Estimates for ideal, clean interfaces

1. Pm-3m AuZn(100) on Fm-3m AgBr(100): ML-r²SCAN+rVV10 (remark: this method failed a lab check: work of separation) work of separation 1.09 J/m²
2. TiGa3 (112)/HoTl (110) stack: ML-r²SCAN+rVV10 work of separation 2.15 J/m²
3. Fm-3m Cu(110) on Fd-3m Bi2Ir2O7(100): ML-r²SCAN+rVV10 work of separation 2.12 J/m²
4. Cmce KO(110) on Fm-3m CaO(100): ML-r²SCAN+rVV10 work of separation 0.4 J/m²